All results below come from a machine-learned surrogate that estimates what the named method would give; none is a calculation or measurement. Some random noise has been added.

According to surrogate r2SCAN, the relaxed work of separation (cost per unit area of detaching the film, with the impurity on the more favourable face) for Cr (110) bonded to TiN (110) (rock salt structure) with a sheet density of 9.2e14 sulfur atoms per cm² in between (remark: not checked against measurements) equals about 1.5 J/m².
[surrogate HSE06] The binding energy (neutral pair from neutral constituents, positive if bound) for an O–Bi defect pair (O_i–Bi_Ga) in wurtzite gallium(III) nitride (P63mc) is 2.6 eV.
Result for the Sc–Pt complex (Sc_Ga–Pt_i) in monoclinic indium gallium zinc oxide InGaZnO4 (P2/m, ordered alloy structure), surrogate HSE06 level, binding energy (positive if they attract) (between neutral defects): about -0.11 eV.
According to surrogate r2SCAN, the energy of segregation (dopant at the optimal interface site minus dopant in the semiconductor) for one tantalum atom in an interstitial position at the Hf₂Si/SiGe (001) interface (remark: an idealized interface) equals -2.60 eV.
[surrogate r²SCAN+rVV10] The work of separation after relaxation for TiN (110) (rock salt structure) covered first with boron at 2.0 atoms per nm² and then with Au (111) (remark: this method has passed no lab check, and failed one on pairs that react) is 2.3 J/m².
The surrogate r2SCAN prediction for the segregation energy per dopant atom of substitutional antimony on the Si site at the interface that Si (001) forms with La₃In (remark: an idealized interface) is -1.6 eV.
Surrogate HSE06 puts the pair binding energy for neutral defects (positive = bound) for bromine at a substitutional site complexed with hafnium at a substitutional site in α-Ge at 2.66 eV.
The surrogate HSE06 result for the pair binding energy (neutral defects, positive = bound) of interstitial Ta next to interstitial Ti in 2H-WSe2 (P63/mmc) is 3.5 eV.
For the segregation energy (dopant energy at the best interface site minus that inside the semiconductor) for the boron interstitial placed at the YIr-on-Si (001) interface (remark: an idealized interface), the surrogate r2SCAN value is about -3.8 eV.
Next is Cd on Si's site next to interstitial Co in diamond cubic Si (Fd-3m), where surrogate HSE06 puts the binding energy of the complex for neutral pair from neutral constituents (energy released on pairing) at 1.5 eV.
